Estimates from a network trained on simulations:

Formula  Symmetry  System  Functional  Result
orthorhombic ZnRb2Te2  Ibam  -  ML-r²SCAN+rVV10  isotropic average of the lattice thermal conductivity tensor at room temperature without isotopic disorder (phonon Boltzmann equation, r2SCAN meta-GGA) 0.92 W/(m K)
monoclinic Nd2PbSi2S8  Cc  for T = 300 K  ML-r²SCAN+rVV10  monoisotopic lattice thermal conductivity 0.66 W/(m K)
Ac2ZnSe4  Fd-3m  -  ML-r²SCAN+rVV10  isotropic average of the lattice thermal conductivity tensor at room temperature without isotopic disorder (phonon Boltzmann equation, r2SCAN meta-GGA) 1.68 W/(m K)
rhombohedral NaBa3Mg3B3O9F4  R3m  for T = 300 K  ML-r2SCAN meta-GGA  monoisotopic lattice thermal conductivity 1.59 W/(m K)